Neural-network predictions for real and hypothetical materials (not calculations):

At the ML-r2SCAN+rVV10 level, Ti8Si3PTe4 (R-3m, #166) shows a N(E_F) of 0.515 per eV per atom.
According to ML-r2SCAN, YVRuSe2 (C2/m, #12) has an electron spin polarisation at ε_F of 14 %.
According to ML-r2SCAN, Mg2Zr2TaMn17Rh (P1, #1) has a Debye velocity of 3.34 km s⁻¹.
At the ML-r2SCAN level, Ba3Pt2Si2 (C2/m) shows an absorption cross section per particle volume (C_abs/V) for a small sphere immersed in water, 400 to 700 nm of 22.5 μm²/μm³.
According to ML-r2SCAN, CoNiMo2 (Fm-3m, #225) has a total magnetic moment per atom of 0.168 μB/atom.
According to ML-r2SCAN, La2PdAl8 (P4/mmm, #123) has an ε_2 at 1 eV excluding the intraband (Drude) term of 29.6.
According to ML-r2SCAN+rVV10, TlNdTe2 (Fmm2) has a bulk modulus B of 36 GPa.
At the ML-r2SCAN level, BiOsVO (P4/nmm, #129) shows a 12 component of the elastic stiffness tensor in Voigt notation of 95 GPa.
At the ML-r2SCAN shifted to the HSE06 gap level, SrW2TeO9 (P2_1, #4) shows an ideal solar conversion efficiency of a 0.5 micron thick PV cell without phonon-assisted absorption of 0.0 %.
At the ML-r2SCAN level, Ba3Zn9Ga2 (Immm, #71) shows an energy of the lowest plasmon mode of 10.4 eV.
According to ML-r2SCAN+rVV10, a KF (100)/SrS (100) junction has a shortest distance across the interface of 2.60 Å.
At the ML-r2SCAN level, BaSrZnTeO6 (P4/nmm, #129) shows an atomisation energy per atom of 4.67 eV per atom.
According to ML-r2SCAN, La2Co3Tl (R-3m) has a cell volume per atom of 19.8 Å³/atom.
According to ML-r2SCAN, InNi2Si (P63/mmc) has a zero-point energy of 37.8 meV/atom.
According to ML-r2SCAN, Nb4Mn3Be5 (P-6m2, #187) has a maximum on-site magnetic moment of 2.72 μ_B.
At the ML-r2SCAN+rVV10 level, RbHgC2SN3 (C2/m, #12) shows a cell volume per atom of 20.6 Å³/atom.
At the ML-r2SCAN+rVV10 level, LaHo2Bi3 (P-3m1, #164) shows an optical reflectivity R at 633 nm of 40.2 %.
At the ML-HSE06 level, KLiMgSiS4 (I-4, #82) shows a volumetric mass density of 2.05 g/cm3.
According to ML-r2SCAN+U, Mg8Ni3O11 (R-3m, #166) (at 300 K) has an isochoric heat capacity Cv of 3.36 MJ/(m³ K).
According to ML-r2SCAN + spin-orbit coupling, cadmium chromate (CdCrO4) (Cmc2_1, #36) has a conduction-band spin-splitting coefficient α of 0.0569 eV Å.
At the ML-r2SCAN level, Sr3Sc8CdPd4O24 (P-1, #2) shows a volumetric mass density of 5.27 g/cm3.
According to ML-r2SCAN, BaIr3Pd2 (P6/mmm, #191) has an unscreened intraband plasma energy of 4.44 eV.
At the ML-r2SCAN level, Fe7Pt8Ge8 (Pca21) shows a maximum on-site magnetic moment of 3.08 μ_B.
According to ML-r2SCAN+rVV10, In2GeSiAs4 (I-4, #82) has a predicted hydrostatic deformation potential of the gap (dE_g/dlnV) of -3.71 eV.